Estimates from a network trained on simulations for real and hypothetical materials (not calculations):

[ML-r2SCAN] Ca2Rh4ZnSb3 in P-4m2: shear modulus = 26.3 GPa
[ML-r2SCAN+rVV10] Ni(111) coating on NiSi₂(110) (remark: this method failed a lab check): work of separation = 4.04 J/m²